Surrogate-model predictions for possibly hypothetical materials (not first-principles results)

According to ML-DD-r2SCANH with spin-orbit coupling, CaGaKO$_{6}$Te in F-43m, No. 216 has an estimated energy band gap of 3.34 eV.
At the ML-r²SCAN level, K$_{3}$O$_{6}$OsSr$_{2}$ in C2/m, No. 12 shows a static ε$_{r}$ of 11.3.
According to an ML model of the study of a defect (r2SCAN+rVV10, against HSE06's band edges), a copper interstitial defect in As$_{2}$STe$_{2}$ in R-3m, No. 166 (remark: further charges may be stable) has a mid-gap defect formation energy in the most favourable chemical-potential limit of 0.80 eV.
According to ML-r2SCAN+rVV10 with HSE06 band edges, a trigonal AgScSe$_{2}$(10-12)/cubic CaTe(100) junction has a valence band offset of AgScSe$_{2}$ with respect to CaTe of 0.12 eV.
According to ML-r2SCAN with hybrid band edges, the a-Y$_{0.7}$P$_{0.3}$O$_{1.8}$–InGaP$_{2}$ interface (remark: a learned potential made the glass; this method failed a lab check) has an electron barrier height of 2.66 eV.
According to ML-r²SCAN, the Al host with Tl solute at T = 550 K has a Gibbs free energy of grain boundary segregation of -0.76 eV.
At the ML-r2SCAN with HSE06 band edges level, VNi$_{2}$ on a F-terminated diamond(001) substrate (remark: this method failed a lab check) shows a Schottky barrier to the conduction band of 1.07 eV.
According to an ML model of a dielectric-dependent hybrid with spin–orbit coupling, Sr$_{x}$Pb$_{1-x}$TiO$_{3}$ (x = 0.5)/Sr$_{x}$Ca$_{1-x}$HfO$_{3}$ (x = 0.5), strained to KTaO$_{3}$ (001) (remark: this method failed a lab check) has a conduction band offset of Sr$_{0.5}$Ca$_{0.5}$HfO$_{3}$ with respect to Sr$_{0.5}$Pb$_{0.5}$TiO$_{3}$ of 2.41 eV.
At the ML-r2SCAN+rVV10 level, AgBr$_{2}$CdI in P-42m, No. 111 shows a hole effective mass m$_{h}$* of 1.37 mₑ.
According to ML-r2SCAN+rVV10, the NbN(100)–1L-GaTe interface has an ideal work of separation (unrelaxed) of 0.86 J/m^2.
According to ML-r²SCAN, a (10-11)-oriented Ti$_{5}$Zn$_{3}$ surface in P6$_{3}$/mcm, No. 193 has a work function of 3.82 eV.
At the ML-r2SCAN+rVV10 level, amorphous W66N34 at 2.342 g/cm³ (remark: a learned potential made the glass) shows a formation energy of 0.13 eV per atom.
At the ML-r2SCAN+rVV10 level, grossite CaAl$_{4}$O$_{7}$(100) with a fluorite-type RaF$_{2}$(111) overlayer (remark: this method failed a lab check) shows a work of separation per unit area of 0.91 J/m^2.
At the ML-r2SCAN+rVV10 level, a (0001)-oriented NaS$_{2}$Sc surface in P6$_{3}$/mmc, No. 194 shows a VBM depth below vacuum of 2.59 eV.
According to ML-r²SCAN, Sr$_{2}$YNbO$_{6}$ (strontium yttrium niobate) in P2$_{1}$/c, No. 14 (remark: without LO-TO splitting) has a highest-frequency Γ mode without LO–TO splitting of 785 cm⁻¹.
According to an ML model of the study of adsorption in HSE06 (starting from r2SCAN's structures), the (100) surface of Ca4Ir6O19 in I23 has an energy of hydrogen adsorption with the Heyd–Scuseria–Ernzerhof (HSE06) functional of -1.75 eV.
At the ML-r²SCAN level, Gd$_{4}$O$_{10}$S$_{3}$Sr in P1, No. 1 (T/K = 300) shows a lattice thermal conductivity without isotope scattering of 1.80 W/(m·K).
According to ML-r²SCAN, the (10-11) surface of NaCa2Pr in P63/mmc has a work function of 2.74 eV.
At the ML-r²SCAN level, a single Pt ↔ V site swap in Ni$_{2}$PtV in P4/mmm, No. 123 (charge: 0) shows an energy cost of swapping two nearby atoms of 0.74 eV.
At the ML-r²SCAN level, PRu$_{2}$SiSr in I4mm, No. 107 shows an incompressibility of 94 GPa.
According to ML-r²SCAN, VH$_{2}$ on a GaN(0001) substrate has an energy per unit interface area of 0.73 J/m^2.
At the ML-r²SCAN level, a Cu$_{3}$Ta gate electrode on a-HfSiO$_{4}$ (remark: a learned potential made the glass; this method failed a lab check) shows an EWF of 4.16 eV.
At the ML-r²SCAN level, Mo$_{2}$N on an AlN(10-10) substrate shows an energy per unit interface area of 2.20 J/m^2.
At the ML-r2SCAN+U level, C10H6OS2 in P212121 (remark: without LO-TO splitting) shows a highest-frequency Γ mode without LO–TO splitting of 3070 cm⁻¹.